Surrogate-model predictions

formula & theory & remark & W_sep [J/m2] \\
\hline
Cmcm CaTi2O4(001)/P-31c Ti6O(0001) stack & surrogate r2SCAN+rVV10 & - & 3.03 \\
F-43m ZnS(110)/R-3m Bi2GeTe4(0001) stack & surrogate r2SCAN+rVV10 & - & 0.26 \\
Pnnm CuSe2(101)/Cmcm VB(010) stack & surrogate r2SCAN+rVV10 & - & 3.88 \\
Pm-3m BaNbO3(110) on R-3 Pd20Te7(01-12) & surrogate r2SCAN+rVV10 & - & 1.45 \\
Fm-3m Rh(100)/F-43m InSb(110) stack & surrogate r2SCAN+rVV10 & this method failed a lab check: work of separation & 2.81 \\
Pnma Ir2Si(010) on Cc Cu2GeS3(010) & surrogate r2SCAN+rVV10 & this method failed a lab check: work of separation & 1.97 \\
Fd-3m MgCu2(111)/R-3m KErTe2(10-14) stack & surrogate r2SCAN+rVV10 & this method failed a lab check: work of separation & 1.2 \\
Pm-3m BaMoO3(100)/Pnma CaSnO3(010) stack & surrogate r2SCAN+rVV10 & this method failed a lab check: work of separation & 2.84 \\
Fm-3m RbBr(100)/Pca21 ZrO2(100) stack & surrogate r2SCAN+rVV10 & - & 0.54 \\
Fd-3m YNi2(111)/R-3m SnSb2Te4(0001) stack & surrogate r2SCAN+rVV10 & this method failed a lab check: work of separation & 1.98 \\
R-3c Ti2O3(11-20)/C2/m Zn2V2O7(111) stack & surrogate r2SCAN+rVV10 & this method failed a lab check: work of separation & 2.26 \\
P-6m2 LiPd(10-10)/I-42d ZnGeAs2(101) stack & surrogate r2SCAN+rVV10 & this method failed a lab check: work of separation & 1.76 \\
Fm-3m NbC(100) on C2/m Pt3Si(10-1) & surrogate r2SCAN+rVV10 & - & 2.35 \\
Pm-3n V3Sb(110) on P3121 BeF2(10-10) & surrogate r2SCAN+rVV10 & this method failed a lab check: work of separation & 1.3 \\
P63/mmc Tl(0001)/P-6m2 TaN(10-11) stack & surrogate r2SCAN+rVV10 & - & 2.17 \\
I4/mmm Bi2O2Se(112) on P42/mnm ZnF2(101) & surrogate r2SCAN+rVV10 & - & 0.45 \\
Al(001) on an In2O3(110) (bixbyite type) substrate & surrogate r2SCAN+rVV10 & this method failed a lab check: a work of adhesion's change between two substrates & 2.19 \\
P21/c Pt5Se4(001)/Fm-3m Cu(111) stack & surrogate r2SCAN+rVV10 & - & 1.92 \\
Pm-3m CuAu3(111)/Pm-3m SrTl(111) stack & surrogate r2SCAN+rVV10 & - & 1.96 \\
P63/mmc BaAgP(10-10)/P42/mnm MgF2(110) stack & surrogate r2SCAN+rVV10 & - & 0.34 \\
R-3m MoB2(10-14)/Pm-3n Nb3Te(100) stack & surrogate r2SCAN+rVV10 & - & 3.51 \\
Pm-3m VRh3(110)/P-4m2 CdZnTe2(112) [zincblende (110)] stack & surrogate r2SCAN+rVV10 & this method failed a lab check: work of separation & 2.24 \\
P4/nmm ZrS(001)/R-3c TeO3(01-12) stack & surrogate r2SCAN+rVV10 & this method failed a lab check: work of separation & 3.74 \\
R-3m SrUO4(01-12) on R-3m RbYS2(11-20) & surrogate r2SCAN+rVV10 & - & 0.85 \\
Fd-3m LaPt2(100)/Fm-3m CaSe(100) stack & surrogate r2SCAN+rVV10 & this method failed a lab check: work of separation & 0.96 \\
Fd-3m LaRu2(100)/R-3m CdCN2(01-12) stack & surrogate r2SCAN+rVV10 & this method failed a lab check: work of separation & 1.64 \\
Fm-3m Cs2PtCl6(111)/R3m Sb2TeSe2(0001) stack & surrogate r2SCAN+rVV10 & - & 0.24 \\
R-3m Bi(01-12)/P63mc CdSe(10-10) stack & surrogate r2SCAN+rVV10 & this method failed a lab check: work of separation & 0.36 \\
Pnma NiSi(001) on R-3m RbLuO2(10-14) & surrogate r2SCAN+rVV10 & this method failed a lab check: work of separation & 1.19 \\
Fm-3m ThGe(100)/I-4 Ni3P(110) stack & surrogate r2SCAN+rVV10 & - & 2.62 \\
C2/m CuAl(001)/F-43m TiPtGe(100) stack & surrogate r2SCAN+rVV10 & this method failed a lab check: work of separation & 3.13 \\
P6222 TaGe2(0001)/R-3 ZnGeO3(0001) stack & surrogate r2SCAN+rVV10 & this method failed a lab check: work of separation & 1.38 \\